Estimated by a model fitted to DFT

2H-WSe2 (P6_3/mmc), O–As complex (O(Se)–As(Se)) / surrogate HSE06 / binding energy of the complex (As(Se)^{×} + O(Se)^{×} -> (As(Se)–O(Se))^{×}, positive if bound): 0.01 eV
β-Ga2O3 (C2/m), defect pair of vanadium in an interstitial position and Cl incorporated on the O sublattice / estimated HSE06 / binding energy of the complex (Cl(O)^{•} + vanadium(i)^{••} -> (Cl(O)–vanadium(i))^{•••}, positive if bound): -0.88 eV
rhombohedral LaAlO3 (R-3c), Ni–F complex (Ni(Al)–F(O)) / ML-predicted HSE06 / binding energy of the complex (neutral defects, positive if bound): 4.25 eV
α-Al2O3 (R-3c), As on O's site next to Sn on Al's site / estimated HSE06 (remark: shallow levels aren't counted) / (0/2-) level's depth below the conduction band minimum: 1.78 eV
m-HfO2, Co–F complex (Co(i)–F(O)) / estimated HSE06 / binding energy of the complex (F(O)^{•} + Co(i)^{×} -> (F(O)–Co(i))^{•}, positive if bound): 0.15 eV
ZB GaAs, H–H complex (H(i)–H(i)) / ML-HSE06 / binding energy of the complex (H(i)′ + H(i)^{•} -> (H(i)–H(i))^{×}, positive if bound): 1.89 eV
zircon-type HfSiO4, Zr–C complex (Zr(Si)–C(O)) / ML-HSE06 / binding energy of the complex (C(O)′′ + Zr(Si)^{×} -> (C(O)–Zr(Si))′′, positive if bound): 0.32 eV
cubic In2O3, C–Zr complex (C(i)–Zr(In)) / ML-predicted HSE06 / binding energy of the complex (EF at the CBM, positive if bound): 0.33 eV
2H-MoS2, O–Sr complex (O(i)–Sr(Mo)) / ML-predicted HSE06 / binding energy of the complex (Sr(Mo)′′ + O(i)^{×} -> (Sr(Mo)–O(i))′′, positive if bound): 0.27 eV
4H-SiC (P6_3mc), Ti–Bi complex (Ti(Si)–Bi(C)) / surrogate HSE06 / binding energy of the complex (neutral defects, positive if bound): 1.1 eV
bcc Nb (Im-3m), interstitial B (B(i)) diffusion / ML-r²SCAN / migration barrier: 0.98 eV
wurtzite AlN, defect pair of vanadium in an interstitial position and Mg incorporated on the Al sublattice / ML-estimated HSE06 / binding energy of the complex (EF at the VBM, positive if bound): 1.36 eV
hexagonal La2O3 (P-3m1), Y on La's site next to interstitial Co / ML-estimated HSE06 (remark: shallow levels aren't counted) / (2+/+) level's depth below the conduction band minimum: 2.84 eV
wurtzite GaN, N–Cu complex (N(i)–Cu(i)) / ML-estimated HSE06 (remark: shallow levels aren't counted) / (2+/+) level relative to the valence band maximum: 1.1 eV
zinc blende CdTe, Ti–In complex (Ti(Cd)–In(Cd)) / estimated HSE06 / binding energy of the complex (In(Cd)^{•} + Ti(Cd)^{•} -> (In(Cd)–Ti(Cd))^{••}, positive if bound): -0.2 eV
2H-WS2 (P63/mmc), Re on W's site next to Sc on W's site / ML-HSE06 / binding energy of the complex (EF at the VBM, positive if bound): 0.57 eV
zinc blende GaP (F-43m), interstitial Na (Na(i)) diffusion, singly positive / ML-estimated HSE06 / migration barrier: 1.04 eV
C-type Sc2O3, Ti–Mg complex (Ti(Sc)–Mg(Sc)) / surrogate HSE06 / binding energy of the complex (Mg(Sc)′ + Ti(Sc)^{×} -> (Mg(Sc)–Ti(Sc))′, positive if bound): 0.06 eV
monoclinic ordered Hf0.5Zr0.5O2 (Pc), La–Ca complex (La(Hf)–Ca(Hf)), an ordered alloy / estimated HSE06 (remark: shallow levels aren't counted) / (2+/+) level relative to the valence band maximum: 0.33 eV
diamond cubic Si (Fd-3m), interstitial Cu next to interstitial Ni / ML-estimated HSE06 (remark: shallow levels aren't counted) / (+/0) level relative to the valence band maximum: 0.97 eV
B4 ZnO, Mo–Li complex (Mo(Zn)–Li(Zn)) / surrogate HSE06 / binding energy of the complex (EF at the VBM, positive if bound): 1.29 eV
h-BN, O–Fe complex (O(N)–Fe(B)) / ML-predicted HSE06 / binding energy of the complex (neutral defects, positive if bound): 4.35 eV
alpha-quartz SiO2, Sr–Al complex (Sr(Si)–Al(Si)) / surrogate HSE06 / binding energy of the complex (EF at the VBM, positive if bound): 1.38 eV
anatase TiO2 (I4_1/amd), Y–Se complex (Y(Ti)–Se(O)) / estimated HSE06 / binding energy of the complex (Se(O)^{••} + Y(Ti)′ -> (Se(O)–Y(Ti))^{•}, positive if bound): 0.28 eV